These notes report only estimates from a machine-learned model of what the named methods would give, not calculations or measurements. Some random noise has been added.

Here the dopant segregation energy (positive if the dopant prefers the semiconductor interior to every interface site) for a substitutional Al atom at the interface of Ge(111) with an overlayer of CoSi (remark: an idealized interface) is given by ML-r2SCAN as -0.9 eV.
Note that the ML-r2SCAN interfacial segregation energy for an interface between Ir (fcc) and Si(111) containing the Li interstitial (remark: an idealized interface) is about -1.3 eV.
If you need the complex binding energy (sum of the two neutral formation energies minus that of the neutral pair) for an adsorbed F atom immediately neighbouring the N-on-S substitution in monolayer WS2, ML-HSE06 gives about 1.4 eV.
For reference, the ML-HSE06 pairwise binding energy for a defect pair in SnO (P4/nmm) with Fe on the Sn sublattice next to a single S atom replacing O (remark: all defects neutral) is 0.8 eV.
ML-r2SCAN+rVV10 predicts the work of separation after relaxation for Li(110) in contact with wurtzite-type ZnO(10-10) across an interface containing S at an areal density of 4.0 nm^-2 (remark: this method failed a lab check: a work of adhesion's change between two substrates) to be 1.4 J/m2.
The short answer is that the ML-HSE06 binding energy for the S-on-O substitution adjacent to the Hf vacancy in Hf0.5Zr0.5O2 in hafnia's polar orthorhombic form, with Hf and Zr in alternate (001) planes (remark: all defects neutral) is about 4.0 eV.
For a single Te atom replacing S directly beside a vacancy left by a missing S atom in bulk 2H-WS2, the ML-HSE06 defect binding energy (pair and separate parts all uncharged, positive means bound) is 0.3 eV.
For the defect-pair binding energy (all species neutral, positive for attraction) for the Ti interstitial and one Na atom in an interstitial position in adjacent positions in the zircon, ZrSiO4 lattice, the ML-HSE06 value is about 0.4 eV.
With exchange and correlation described by ML-r2SCAN+rVV10, the work of separation (relaxed, with the impurity staying on whichever surface gives the lower energy) for the TiN(001)/Ti-ended Ti3AlC2(0001) (312 MAX structure) stack with Mg at an areal density of 9.2 nm^-2 between the layers (remark: this method has passed no lab check, and failed one on pairs that react) is 1.7 J/m².
For Rh(001) bonded to ZnAl2O4(001) (spinel structure) with C at 0.44 monolayer coverage in between (remark: not checked against measurements), the film-substrate work of separation (including relaxation, with the impurity remaining on the surface where it is more stable) at the ML-r2SCAN level of theory is about 0.68 J/m2.
According to ML-r2SCAN, the segregation energy per atom (most stable interface position minus a position inside the semiconductor) for an extra Au atom between lattice sites at the junction of V3Ge and Si(001) (remark: an idealized interface) equals -3.3 eV.
The value we adopt for the ML-HSE06 defect-pair binding energy of an extra Ti atom between lattice sites adjacent to substitutional Al in silicon (remark: all defects neutral) is 1.92 eV.
